Note: every value here is a machine-learned estimate of the named method's result; none was calculated or measured. Some random noise has been added.

Evaluating the pairwise binding energy for GaAs (F-43m) containing substitutional Au on the Ga site and substitutional Cd on the Ga site as nearest neighbours (remark: all defects neutral) with surrogate HSE06 gives about 0.19 eV.
For an extra Cu atom on the monolayer and an extra Na atom on the monolayer in adjacent positions in the monolayer WS2 lattice, we find the surrogate HSE06 pair binding strength (energy by which the neutral pair lies below its separate neutral constituents) to be 1.2 eV.
This section concerns β-Si3N4 containing the Ta interstitial and substitutional C on the Si site as nearest neighbours, whose binding energy (energy released when two neutral defects form a neutral pair) in surrogate HSE06 is 2.9 eV.
The table lists the surrogate HSE06 pairwise binding energy for a defect pair in rock-salt MgO with the Na-on-Mg substitution next to the N_i defect (remark: all defects neutral) as 0.6 eV.
Going by surrogate HSE06, the neutral binding energy (referenced to the two isolated neutral defects, positive if pairing is favoured) for the F-on-O substitution immediately neighbouring interstitial O in quartz-type GeO2 should be about 2.2 eV.
Within the surrogate HSE06 approximation, the pair dissociation energy (energy needed to split the neutral pair into isolated neutral defects) for Si on the O sublattice and interstitial Ta on neighbouring sites in monoclinic HfO2 takes the value about 2.8 eV.
The short answer is that the surrogate HSE06 complex binding energy (sum of the two neutral formation energies minus that of the neutral pair) for the nearest-neighbour configuration of interstitial C and an extra O atom between lattice sites in α-quartz SiO2 is 4.0 eV.
Our surrogate HSE06 estimate of the binding energy (separated minus paired, all defects neutral) for one P atom in place of a host Si atom and Nb substituting for Si side by side in 3C-SiC is about 1.1 eV.
Here the pair binding strength (energy by which the neutral pair lies below its separate neutral constituents) for an extra Zr atom between lattice sites adjacent to Cl on the O sublattice in α-Al2O3 is given by surrogate HSE06 as -1.30 eV.
Result for the Au interstitial and a single Cl atom replacing F side by side in fluorite CaF2, surrogate HSE06 level, pair binding energy (energy of the isolated neutral defects minus that of the neutral pair): 0.3 eV.
